Properties predicted by machine learning for possibly hypothetical materials (not calculations).

compound, space group, theory, remark, predicted bandgap [eV]
MnAsSe₂Br, Pnma, ML-HSE, -, 2.0
MgNa₂SiTe₄, I4̄2m, ML-HSE, -, 1.6
HfMn3Cu2Se10S4, C2/c, ML-HSE, -, 0.0
TmPtF7, P21/c, ML-HSE, 4f levels left out, 4.7
K2Cu2As2S3O3, P-31m, ML-HSE, -, 2.6
Na3IrH6, Pnma, ML-GW (G0W0 from r2SCAN), -, 5.6
AlMgLiSe₃, Cm, ML-HSE, -, 3.3
KClSe, P4/nmm, ML-HSE, -, 2.2
Ac4HgTe3, Cmmm, ML-HSE, -, 0.0
PdAuKF₆, P312, ML-HSE06 with spin-orbit coupling, -, 2.9
CsFePdO4, P63, ML-HSE, -, 2.8
KLiN₂O₆, P4̄2₁m, ML-GW (G0W0 from r2SCAN), -, 8.1
Ag₂CeK₂Te₄, C2/m, ML-HSE, -, 0.8
InSc₂CuS₄, Cmcm, ML-HSE, -, 1.0
SrFe2Si2Ni2P2, P42/nmc, ML-HSE, -, 0.0
InCdSbS, Cc, ML-DD-RSH-CAM with spin-orbit coupling, -, 0.8